Note: every value here is a machine-learned estimate of the named method's result; none was calculated or measured. Some random noise has been added.

We consider one Co atom in an interstitial position sitting between the NbAu₂ film and the Si(100) surface (remark: an idealized interface), for which the estimated r2SCAN meta-GGA segregation energy is -1.2 eV.
Within estimated r2SCAN meta-GGA, the segregation energy (final minus initial energy as the dopant leaves the semiconductor interior for the best interface site) for substitutional Be on the Ge site at the buried interface of PdCu-covered Ge(100) (remark: an idealized interface) comes to -0.66 eV.
Estimated HSE06 hybrid DFT | a pair made of an antimony-for-silicon substitution and a missing silicon atom (Sb_Si–v_Si) in zincblende Si0.5Ge0.5 (an ordered alloy) | pairing energy (neutral defects, isolated defects minus complex) | 1.6 eV
The estimated r2SCAN+rVV10 prediction for the work of separation after relaxation of YF₃(010) (β-YF3 structure) coated with Y(0001), with B at an areal density of 8.1 nm^-2 at the boundary (remark: this method failed a lab check: a work of adhesion's change between two substrates) is 0.7 J m-2.
The binding energy Eb (positive = bound) for neutral pair from neutral constituents that estimated HSE06 hybrid DFT assigns to interstitial Cr next to interstitial Hf in 2H-WS2 (P63/mmc) is 0.50 eV.
According to estimated HSE06 hybrid DFT, the interstitial trapping energy (energy before capture minus energy after, neutral charge states throughout) for diamond-cubic Ge (Fd-3m) containing the Zn interstitial attached to a complex of one vacancy and one N on adjoining lattice sites equals 4.1 eV.
For the binding energy (positive if they attract) (between neutral defects) of interstitial C next to interstitial Ru in wurtzite BeO (P63mc), estimated HSE06 hybrid DFT yields about 4.3 eV.
The table lists the estimated r2SCAN+rVV10 relaxed work of separation (impurity left on the energetically preferred surface) for RuAl(110) deposited over 9.2 atoms of Ti per square nanometre on YF₃(001) (β-YF3 structure) (remark: this method failed a lab check: a work of adhesion's change between two substrates) as about 1.3 J m-2.
